# Machine-learning estimates for real and hypothetical materials

Task: estimate the ML-DFT (r2SCAN) result for Al3La on a-HfSiO4 (remark: a learned potential made the glass).
Answer: rigid work of separation 1.65 J/m²